Estimates for ideal, clean interfaces

tantalum dioxide (101) (P42/mnm) on ditantalum silicide (112) (I4/mcm) / estimated r2SCAN+rVV10 / work of separation 3.35 J/m²
Ti5Se4(100) (I4/m) on LaZn5(0001) (P6/mmm) / estimated r2SCAN+rVV10 / work of separation 1.28 J/m²
cobalt(100) (Fm-3m) on hafnium monosilicide (210) (Pnma) / estimated r2SCAN+rVV10 / work of separation 4.14 J/m²
Pm-3m BaSnO3(110) on Fm-3m ThO2(110) / estimated r2SCAN+rVV10 / work of separation 1.52 J/m²
P63/mmc Re(10-11) on P6/mmm CoSn(10-10) / estimated r2SCAN+rVV10 / work of separation 4.39 J/m²
Pbcn W2C(010) on Pm-3m MgAu(100) / estimated r2SCAN+rVV10 / work of separation 3.13 J/m²
Ir3Si(101) (I4/mcm) on molybdenum dioxide (100) (P42/mnm) / estimated r2SCAN+rVV10 / work of separation 2.28 J/m²
zirconium digermanide (010) (Cmcm) on NbRu(111) (P4/mmm) / estimated r2SCAN+rVV10 / work of separation 4.22 J/m²
Mo5Ge3(101) (I4/mcm) on ruthenium(0001) (P63/mmc) / estimated r2SCAN+rVV10 / work of separation 4.57 J/m²
F-43m BeTe(100) on Fd-3m ZnGa2O4(110) / estimated r2SCAN+rVV10 / work of separation 1.78 J/m²
lutetium titanate (100) (Fd-3m) on cadmium sulfide (11-20) (P63mc) / estimated r2SCAN+rVV10 / work of separation 0.76 J/m²
rhodium(111) (Fm-3m) on scandium oxysulfide (0001) (P63/mmc) / estimated r2SCAN+rVV10 (remark: this method failed a lab check: work of separation) / work of separation 1.33 J/m²
V3Ge(110) (Pm-3n) on lithium zinc phosphide (110) (F-43m) / estimated r2SCAN+rVV10 (remark: this method failed a lab check: work of separation) / work of separation 2.74 J/m²
calcium titanium silicate (100) (P21/c) on CaAgP(10-10) (P-62m) / estimated r2SCAN+rVV10 / work of separation 1.06 J/m²
trinickel phosphide (110) (I-4) on ZrIr3(100) (Pm-3m) / estimated r2SCAN+rVV10 / work of separation 3.94 J/m²
SrMg(111) (Pm-3m) on magnesium oxide (100) (Fm-3m) / estimated r2SCAN+rVV10 (remark: this method failed a lab check: work of separation) / work of separation 0.55 J/m²
Cmcm CaAg(010) on R-3c Al2O3(0001) / estimated r2SCAN+rVV10 (remark: this method failed a lab check: work of separation) / work of separation 2.26 J/m²
Co2FeSi(110) (Fm-3m) on dysprosium oxytelluride (103) (I4/mmm) / estimated r2SCAN+rVV10 (remark: this method failed a lab check: work of separation) / work of separation 1.66 J/m²
silver(111) (Fm-3m) on strontium hydride (001) (Pnma) / estimated r2SCAN+rVV10 (remark: this method failed a lab check: work of separation) / work of separation 0.92 J/m²
Pd7Se4(010) (P21212) on cesium azide (110) (I4/mcm) / estimated r2SCAN+rVV10 (remark: this method failed a lab check: work of separation) / work of separation 0.23 J/m²
thallium(0001) (P63/mmc) on ScNi2(100) (Fd-3m) / estimated r2SCAN+rVV10 / work of separation 2.08 J/m²
dimolybdenum boride (211) (I4/mcm) on calcium selenide (100) (Fm-3m) / estimated r2SCAN+rVV10 (remark: this method failed a lab check: work of separation) / work of separation 1.43 J/m²
potassium azide (112) (I4/mcm) on gallium phosphide (100) (F-43m) / estimated r2SCAN+rVV10 / work of separation 0.57 J/m²
AuSn(10-10) (P63/mmc) on Cr3C(010) (Pnma) / estimated r2SCAN+rVV10 / work of separation 3.41 J/m²